Sm2Ti2Si2AgC (C2/m) by ML-r2SCAN => intraband plasma frequency 1.99 eV
Mg3Pt4Ga7 (P2/c) by ML-r2SCAN => intraband plasma frequency 4.11 eV
Co$_{6}$GeLa$_{12}$ (#204) by ML-r2SCAN => intraband plasma frequency 1.76 eV
Co$_{9}$In$_{2}$La$_{4}$Zn$_{5}$ (#216) by ML-r2SCAN => intraband plasma frequency 1.85 eV
SmRhAs (P-62m) by ML-r2SCAN => intraband plasma frequency 2.71 eV
Na$_{4}$O (#8) by ML-r2SCAN => intraband plasma frequency 3.71 eV
In$_{2}$RhY$_{6}$ (#186) by ML-r2SCAN => intraband plasma frequency 1.46 eV
GeNi$_{3}$Y$_{3}$ (#12) by ML-r2SCAN => intraband plasma frequency 2.64 eV
Mg4CuHg2Te3 (I4/mmm) by ML-r2SCAN => intraband plasma frequency 3.64 eV
Au$_{2}$V$_{2}$Y (#139) by ML-r2SCAN => intraband plasma frequency 2.92 eV
N$_{2}$TaTi (#8) by ML-r2SCAN, from the Fermi surface => direction-averaged plasma frequency 5.27 eV
Nb$_{2}$PSc (#63) by ML-r2SCAN => intraband plasma frequency 3.24 eV
Ti3Mn2Sn4 (C2/m) by ML-r2SCAN => intraband plasma frequency 2.01 eV
C$_{3}$Cr$_{6}$N (#12) by ML-r2SCAN => Drude plasma frequency calculated with r2SCAN 1.83 eV
CoNNi$_{2}$Zn (#123) by ML-r2SCAN => intraband plasma frequency 3.08 eV
IrNi$_{2}$ (#71) by ML-r2SCAN => intraband plasma frequency 5.70 eV
Cr$_{3}$Fe$_{6}$Pt$_{2}$ (#166) by ML-r2SCAN => intraband plasma frequency 2.89 eV
WRh2Al3 (P-3m1) by ML-r2SCAN => intraband plasma frequency 4.40 eV
Y5In2Al (I4/mcm) by ML-r2SCAN => intraband plasma frequency 1.85 eV
Ba3Pd2Au3 (Cmcm) by ML-r2SCAN => intraband plasma frequency 2.39 eV
ordered Sr$_{3}$Nb$_{3}$Si$_{0.5}$Ge$_{0.5}$N (#215) by ML-r2SCAN+rVV10 => intraband plasma frequency 2.03 eV
Yb2PdRh3Ge4 (I4/mmm) by ML-r2SCAN => intraband plasma frequency 3.30 eV
Au$_{3}$Ca$_{4}$In (#25) by ML-r2SCAN => intraband plasma frequency 3.97 eV
BeIr$_{3}$Ru$_{2}$ (#123) by ML-r2SCAN => intraband plasma frequency 7.66 eV
La$_{6}$O$_{26}$Sr$_{21}$ (#139) by ML-r2SCAN, from the Fermi surface => direction-averaged plasma frequency 2.51 eV
CrGa$_{2}$Ir$_{3}$O$_{12}$ (#128) by ML-r2SCAN+rVV10 => intraband plasma frequency 1.53 eV
Fe$_{6}$Ru$_{3}$W (#65) by ML-r2SCAN => intraband plasma frequency 3.61 eV
La2Pd3PtP4 (P-4m2) by ML-r2SCAN => intraband plasma frequency 3.66 eV
Fe$_{4}$GaHg$_{3}$La$_{2}$ (#63) by ML-r2SCAN => intraband plasma frequency 2.56 eV
In$_{7}$Sr$_{8}$ (#198) by ML-r2SCAN => intraband plasma frequency 1.10 eV
Pa$_{3}$RuSn$_{3}$Ti$_{2}$ (#191) by ML-r2SCAN, from the Fermi surface => direction-averaged plasma frequency 1.90 eV
CaMg$_{16}$Sr$_{2}$ (#160) by ML-r2SCAN => intraband plasma frequency 3.66 eV